{"formula": "GaSb", "sg": "P63mc", "case": "Ga on Sb's site, in the growth that favours it most", "xc": "ML-r²SCAN with HSE06 band edges", "remark": "further charges may be stable", "formation energy with Fermi level at valence band top (charge 0) [eV]": 1.08}
{"formula": "monoclinic ScGa₇N₈", "sg": "Cm", "case": "Tm_Sc center, growth conditions giving the lowest defect formation energy", "xc": "ML-r²SCAN with HSE06 band edges", "remark": "further charges may be stable", "formation energy with Fermi level at valence band top (charge 0) [eV]": 0.55}